Approximate values: calculated results with some random noise added.

Note on substitutional S on the Sb site at the InAs/GaSb(001) interface (1.33 x 10^14 cm^-2): ΔE_seg (GaSb bulk → interface) with approximate DFT-r2SCAN is -0.3 eV.
The ΔE_seg (GaN bulk → interface) obtained with approximate DFT-r2SCAN for the Al0.25Ga0.75N/GaN(0001) heterojunction with an interfacial Cu interstitial (0.95 x 10^14 cm^-2) is about 0.0 eV.
Approximate DFT-r2SCAN predicts the ΔE_seg (GaAs bulk → interface) for Si_Al or Si_Ga at the AlAs/GaAs(001) interface (0.78 x 10^14 cm^-2) to be about 0.04 eV.
Approximate DFT-HSE06 dopant segregation energy (interface minus Ge bulk) for Cu in an interfacial interstitial site of the GaAs/Ge(110) heterostructure (1.46 x 10^14 cm^-2) (remark: another sort of site lies lower): about 0.00 eV.
Estimated ΔE_seg (Al0.5Ga0.5As bulk → interface) for Si in place of Al or Ga at the interface of Al0.5Ga0.5As on GaAs(001) (0.78×10¹⁴ per cm²) (approximate DFT-r2SCAN): -0.07 eV.
Note on O in an interfacial interstitial site of the GaP/Si(001) heterostructure (1.69 x 10^14 cm^-2): ΔE_seg (GaP bulk → interface) with approximate DFT-HSE06 is -1.57 eV.
The ΔE_seg (Si0.5Ge0.5 bulk → interface) for H as an interstitial at the interface of Si0.5Ge0.5 on Si(111) (0.65×10¹⁴ per cm²) (remark: the alloy is an ordered stand-in), according to approximate DFT-r2SCAN, is about -0.04 eV.
In this work, the ΔE_seg (InP bulk → interface) for Bi_As or Bi_P at the In0.5Ga0.5As/InP(001) interface (1.43 x 10^14 cm^-2) at the approximate DFT-HSE06 level is 0.0 eV.
With exchange and correlation described by approximate DFT-HSE06, the ΔE_seg (GaAs bulk → interface) for substitutional N on the As site at the In0.25Ga0.75As/GaAs(001) interface (1.56 x 10^14 cm^-2) is -0.19 eV.
Approximate DFT-r2SCAN predicts the ΔE_seg (GaAs bulk → interface) for Ge_Al or Ge_Ga at the AlAs/GaAs(001) interface (1.56 x 10^14 cm^-2) to be 0.02 eV.
The predicted ΔE_seg (Si0.25Ge0.75 bulk → interface) for Na as an interstitial at the interface of Ge on Si0.25Ge0.75(001) (1.59×10¹⁴ per cm²) (remark: the alloy is an ordered stand-in), using approximate DFT-r2SCAN, is about 0.0 eV.
Within approximate DFT-HSE06, the ΔE_seg (GaSb bulk → interface) for C in place of Sb at the interface of InAs on GaSb(001) (1.33×10¹⁴ per cm²) comes to -0.11 eV.
Approximate DFT-HSE06 | an interfacial Sc impurity occupying the Al, Ga or In site in the In0.5Al0.5P-on-In0.5Ga0.5P(001) heterostructure (1.55 x 10^14 cm^-2) | ΔE_seg (In0.5Al0.5P bulk → interface) | -0.01 eV
Applied to H in an interfacial interstitial site of the Si0.5Ge0.5/Ge(001) heterostructure (1.55 x 10^14 cm^-2) (remark: the alloy is an ordered stand-in), approximate DFT-HSE06 gives the dopant segregation energy (interface minus Ge bulk) as -0.1 eV.
Entry for Bi in place of Si at the interface of GaP on Si(001) (1.69×10¹⁴ per cm²): approximate DFT-r2SCAN dopant segregation energy (interface minus Si bulk) = about 0.0 eV.
For Br in an interfacial interstitial site of the GaP/Si(001) heterostructure (1.69 x 10^14 cm^-2), approximate DFT-HSE06 gives the ΔE_seg (GaP bulk → interface) as about -0.45 eV.
Evaluating the ΔE_seg (Si0.75Ge0.25 bulk → interface) for In incorporated on Ge or Si sites at the boundary between the Si0.75Ge0.25 layer and the underlying Si(001) (1.69 x 10^14 cm^-2) (remark: the alloy is an ordered stand-in) with approximate DFT-HSE06 gives about 0.11 eV.
